Surrogate-model predictions for materials that may not exist (not simulated directly).

Q: What does ML-r2SCAN+rVV10 give for Ti5Se4(110)/Sb(01-15), lattice match 3 (remark: this method failed a lab check)?
A: The work of interfacial separation is 0.60 J/m².

Task: estimate the ML-r2SCAN+rVV10 result for Ge(110)/AlSb(110) (remark: this method failed a lab check).
Answer: work of interfacial separation 1.53 J/m²

Task: estimate the ML-r2SCAN+rVV10 result for ZnSe(110)/AgAlO2(11-20) (remark: this method failed a lab check).
Answer: work of interfacial separation 0.76 J/m²

Q: What does ML-r2SCAN+rVV10 give for ZnTe(110)/La4O4Se3(110) (remark: this method failed a lab check)?
A: The work of interfacial separation is 0.68 J/m².